WZnGdNaO₆ [P2₁] by ML-r2SCAN and HSE06 -> unsigned hydrostatic piezo coefficient dh 4.4 pC/N
AlCdCuTe₃ [Cm] by ML-r2SCAN+rVV10 and r2SCAN -> unsigned hydrostatic piezo coefficient dh 0.4 pC/N
Cu2Y2Te3S [C2] by ML-r2SCAN+rVV10 and r2SCAN -> unsigned hydrostatic piezo coefficient dh 1.7 pC/N
CaGeS₃O₁₂ [R3c] by ML-r2SCAN meta-GGA -> unsigned hydrostatic piezo coefficient dh 0.6 pC/N
LiGeSbSe₃ [P3m1] by ML-r2SCAN+U+rVV10 and HSE06 -> unsigned hydrostatic piezo coefficient dh 15.3 pC/N
NiGaInO₄ [P4₁22] by ML-r2SCAN+U and HSE06 -> unsigned hydrostatic piezo coefficient dh 0.1 pC/N
AlCoTeO₆ [P4₂nm] by ML-r2SCAN+U and HSE06 -> unsigned hydrostatic piezo coefficient dh 0.1 pC/N
ordered Hg₀.₂₅Zn₀.₇₅S [Pmn2₁] by ML-r2SCAN meta-GGA -> unsigned hydrostatic piezo coefficient dh 0.6 pC/N
TcV₃O₆ [R3] by ML-r2SCAN+U and HSE06 -> unsigned hydrostatic piezo coefficient dh 0.7 pC/N
Li2CaNiO3 [R3m] by ML-r2SCAN and HSE06 -> unsigned hydrostatic piezo coefficient dh 1.0 pC/N
Lu3WO6(BO3) [P63] by ML-r2SCAN meta-GGA -> unsigned hydrostatic piezo coefficient dh 2.6 pC/N
WMgGdAgO₆ [P2₁] by ML-r2SCAN and HSE06 -> unsigned hydrostatic piezo coefficient dh 3.4 pC/N
HfMnO₄ [I4̄] by ML-r2SCAN meta-GGA -> unsigned hydrostatic piezo coefficient dh 0.0 pC/N
AlGdCO [P6₃mc] by ML-r2SCAN meta-GGA -> unsigned hydrostatic piezo coefficient dh 1.7 pC/N
MgSiTeO₆ [P312] by ML-r2SCAN and HSE06 -> unsigned hydrostatic piezo coefficient dh 0.0 pC/N
ordered Hf₀.₅Ti₀.₅O₂ [P1] by ML-r2SCAN meta-GGA -> unsigned hydrostatic piezo coefficient dh 4.6 pC/N